Estimated by a model fitted to DFT

formula	case	method	remark	-1/-3 thermodynamic level (from VBM) [eV]
m-HfO2	interstitial N beside an extra, interstitial Be atom	ML-HSE06	shallow levels aren't counted	5.39